Estimates, from a fitted model

# ML-estimated melting point [K]; ML-estimated thermal conductivity [W m⁻¹ K⁻¹]; ML-estimated bulk modulus K [GPa]; ML-estimated atomic volume [Å³]; ML-estimated Young's modulus [GPa]
Fe5 Rh1 | 1600, 44, 161, 12.5, 193
Au2 Cs1 | 1000, 19, 35.2, 29, 34.3
LaGe3 | 1400, 18, 67, 22, 97
Mo1 Si12 [Im-3, No. 204] | 1400, 18, 118, 16.2, 208
FeRh5 | 1800, 55, 243, 13.6, 326
Ge1 Ir1 Ti1 | 1900, 4.6, 204, 15.1, 219
Cd0.8Co0.2H0.24O2 | 1000, 1.8, 88, 12.5, 73
La5 O12 Y3 | 2500, 3.6, 129, 16.6, 145